Machine-learning estimates, not calculations

F-43m SiC(100) on Fm-3m Rb2Te(111)
functional: ML-r²SCAN+rVV10
work of separation: 0.29 J/m²

tetragonal MnAl (001) on a rhombohedral Ga3PO7 (11-20) substrate
functional: ML-r²SCAN+rVV10
remark: this method failed a lab check: work of separation
work of separation: 2.82 J/m²

hexagonal SrP (10-10) on a cubic SrZrO3 (100) substrate
functional: ML-r²SCAN+rVV10
work of separation: 1.31 J/m²

cubic Mg2Sn (110) on a cubic Tl2PtCl6 (100) substrate
functional: ML-r²SCAN+rVV10
work of separation: 0.78 J/m²

rhombohedral TeO3 (11-20) on a tetragonal GeO2 (100) substrate
functional: ML-r²SCAN+rVV10
work of separation: 2.29 J/m²

orthorhombic ScSi (010) on a monoclinic InTaO4 (010) substrate
functional: ML-r²SCAN+rVV10
remark: this method failed a lab check: work of separation
work of separation: 2.17 J/m²

rhombohedral Ni3C (01-12) on a trigonal Ti6O (0001) substrate
functional: ML-r²SCAN+rVV10
work of separation: 5.25 J/m²

cubic NbN (100) on a cubic NdPt2 (111) substrate
functional: ML-r²SCAN+rVV10
work of separation: 2.25 J/m²

rhombohedral KDyS2 (0001) on a hexagonal InN (0001)A substrate
functional: ML-r²SCAN+rVV10
work of separation: 0.55 J/m²

Im-3m Ta(100) on P4/mmm FeNi(101)
functional: ML-r²SCAN+rVV10
work of separation: 4.08 J/m²

Pnma Cr3C2(101) on I4/mmm KrF2(112)
functional: ML-r²SCAN+rVV10
remark: this method failed a lab check: work of separation
work of separation: 3.98 J/m²

Im-3m Mo(100) on Fm-3m Th(100)
functional: ML-r²SCAN+rVV10
work of separation: 3.79 J/m²

orthorhombic TaB (010) on a cubic Sc4C3 (100) substrate
functional: ML-r²SCAN+rVV10
remark: this method failed a lab check: work of separation
work of separation: 4.35 J/m²

cubic GaP (100) on a cubic GaN (100) substrate
functional: ML-r²SCAN+rVV10
work of separation: 2.81 J/m²

hexagonal Ta2AlC (0001) on a hexagonal Pd2Si (0001) substrate
functional: ML-r²SCAN+rVV10
work of separation: 4.32 J/m²

cubic TiRe (110) on a cubic RuTe2 (110) substrate
functional: ML-r²SCAN+rVV10
remark: this method failed a lab check: work of separation
work of separation: 3.35 J/m²